Estimates for ideal, clean interfaces

## TiB(101) on a TiGe2(111) substrate
ML-r2SCAN+rVV10 results
work of interfacial separation: 3.7 J m⁻²

## Cu3Au(111) on rutile-type SiO2(110)
ML-r2SCAN+rVV10 results
remark: this method failed a lab check: a work of adhesion's change between two substrates
work of separation (WoS): 0.73 J m⁻²